Estimates, from a fitted model

For each compound: ML-estimated longitudinal sound velocity [km/s]; ML-estimated total thermal conductivity [W/m·K]; ML-estimated characteristic Debye temperature [K]
Ti0.96In0.04, 5.9, 14.0, 390
CuGe2S5, 4.02, 3.08, 270
Ca0.3Cd0.7F2, 5.1, 2.41, 350
K1.5Cs0.5Se, 2.98, 1.41, 160
Mg6Zr3Cl4O26, 6.1, 2.56, 460
SrFe2As1.2P0.8, 4.80, 3.24, 310
GaSnBr7, 2.14, 0.88, 120
Eu3.3Sr0.7Bi3 (I-43d, #220), 2.82, 1.15, 160